{"formula": "Pb0.5Sr0.5ZrO3/Sr0.5Ba0.5ZrO3 heterostructure (substrate: PbZr0.5Ti0.5O3(001))", "xc": "an ML model of a dielectric-dependent hybrid with spin–orbit coupling", "remark": "this method failed a lab check", "conduction-band edge of Ba0.5Sr0.5ZrO3 above that of Sr0.5Pb0.5ZrO3 [eV]": 0.02}
{"formula": "La0.5Bi0.5ScO3/AgTaO3 on BiGaO3(001)", "xc": "an ML model of a dielectric-dependent hybrid with spin–orbit coupling", "remark": "this method failed a lab check", "conduction-band edge of AgTaO3 above that of La0.5Bi0.5ScO3 [eV]": -0.76}
{"formula": "KNbO3/Ba0.5Sr0.5Zr0.25Sn0.75O3 on PrScO3(001)", "xc": "an ML model of a dielectric-dependent hybrid with spin–orbit coupling", "remark": "this method failed a lab check", "conduction-band edge of Ba0.5Sr0.5Zr0.25Sn0.75O3 above that of KNbO3 [eV]": 1.77}
{"formula": "β-Al0.5In0.25Ga1.25O3/β-Ga1.5Al0.5O3 heterostructure (substrate: β-AlIn0.25Ga0.75O3(001))", "xc": "an ML model of a dielectric-dependent hybrid with spin–orbit coupling", "remark": "this method failed a lab check", "conduction-band edge of β-Al0.5Ga1.5O3 above that of β-Al0.5In0.25Ga1.25O3 [eV]": 0.21}
{"formula": "KTaO3/SrSnO3 heterostructure (substrate: KNbO3(001))", "xc": "an ML model of a dielectric-dependent hybrid with spin–orbit coupling", "remark": "this method failed a lab check", "conduction-band edge of SrSnO3 above that of KTaO3 [eV]": 0.30}
{"formula": "β-AlGaO3/β-Ga0.5Al1.5O3 heterostructure (substrate: β-Al0.5Ga1.5O3(001))", "xc": "an ML model of a dielectric-dependent hybrid with spin–orbit coupling", "remark": "this method failed a lab check", "conduction-band edge of β-Al1.5Ga0.5O3 above that of β-AlGaO3 [eV]": 0.38}
{"formula": "AgNbO3/BaZrO3 heterostructure (substrate: PbHf0.25Sn0.75O3(001))", "xc": "an ML model of a dielectric-dependent hybrid with spin–orbit coupling", "remark": "this method failed a lab check", "conduction-band edge of BaZrO3 above that of AgNbO3 [eV]": 2.01}
{"formula": "β-Al1.5Ga0.5O3/β-AlGaO3 on β-Ga2O3(001)", "xc": "an ML model of a dielectric-dependent hybrid with spin–orbit coupling", "remark": "this method failed a lab check", "conduction-band edge of β-AlGaO3 above that of β-Al1.5Ga0.5O3 [eV]": -0.37}
{"formula": "KTaO3/SrZrO3 heterostructure (substrate: NdScO3(001))", "xc": "an ML model of a dielectric-dependent hybrid with spin–orbit coupling", "remark": "this method failed a lab check", "conduction-band edge of SrZrO3 above that of KTaO3 [eV]": 1.83}
{"formula": "PbZr0.75Sn0.25O3/Sr0.5Ca0.5Hf0.5Sn0.5O3 on LSAT(001)", "xc": "an ML model of a dielectric-dependent hybrid with spin–orbit coupling", "remark": "this method failed a lab check", "conduction-band edge of Sr0.5Ca0.5Hf0.5Sn0.5O3 above that of PbZr0.75Sn0.25O3 [eV]": 2.44}
{"formula": "NaTaO3/CaTiO3 on SrGeO3(001)", "xc": "an ML model of a dielectric-dependent hybrid with spin–orbit coupling", "remark": "this method failed a lab check", "conduction-band edge of CaTiO3 above that of NaTaO3 [eV]": -0.16}
{"formula": "NaSbO3/KSb0.75Nb0.25O3 heterostructure (substrate: BiAl0.75Lu0.25O3(001))", "xc": "an ML model of a dielectric-dependent hybrid with spin–orbit coupling", "remark": "this method failed a lab check", "conduction-band edge of KNb0.25Sb0.75O3 above that of NaSbO3 [eV]": 0.37}